Surrogate-model predictions

Within ML-estimated r²SCAN+rVV10, PrHg(111) [Pm-3m] deposited on dizirconium silicide (001) [I4/mcm] is found to have an ideal work of separation of 2.49 J/m^2.
Within ML-estimated r²SCAN+rVV10, tantalum arsenide (101) [I41md] deposited on Na2PtO2(001) [Immm] (remark: this method failed a lab check: work of separation) is found to have an ideal work of separation of 0.71 J/m^2.